formula & symmetry & method & Δn(λ → ∞) \\
\hline
TlNbF$_8$ & P$\bar{1}$, triclinic & ML-r2SCAN+rVV10 shifted to the HSE06 gap & 0.058 \\
Li$_2$PuCl$_6$ & P2$_1$/c, monoclinic & ML-r2SCAN+rVV10 shifted to the HSE06 gap & 0.050 \\